ML estimates.

With ML-hybrid DFT (HSE06), we obtain for KSrCa3Zn8GaGe7 [I4mm] a predicted band gap of 0.00 eV. With ML-hybrid DFT (HSE06), we obtain for Li2Cr2AsS6 [C2/c] a predicted band gap of 0.81 eV. Calculations on Rb2Pd2S5 [C2/c] with ML-hybrid DFT (HSE06) yield a predicted band gap of 1.98 eV. With ML-hybrid DFT (HSE06), we obtain for Dy3RhO6 [P21/c] (remark: 4f levels left out) a predicted band gap of 3.64 eV. With ML-HSE06+D3, we obtain for CuIn2PSe2 [I-4m2] a predicted band gap of 0.84 eV. With ML-hybrid DFT (HSE06), we obtain for BaSrRuO4 [I4mm] a predicted band gap of 0.00 eV. With ML-hybrid DFT (HSE06), we obtain for C10H10Cl2Cu2N2 [P-1] a predicted band gap of 2.94 eV. With ML-hybrid DFT (HSE06), we obtain for LiSi17 [Fd-3m] a predicted band gap of 0.00 eV. Calculations on Cs2KAlF6 [Fm-3m] with ML-hybrid DFT (HSE06) yield a predicted band gap of 9.31 eV. With ML-G0W0 with spin-orbit coupling, we obtain for Ba2AcBiO6 [C2/m] a predicted band gap of 3.63 eV. Calculations on YMnSbO [P4/nmm] with ML-hybrid DFT (HSE06) yield a predicted band gap of 1.11 eV. With ML-hybrid DFT (HSE06), we obtain for CrH [P63mc] a predicted band gap of 0.00 eV.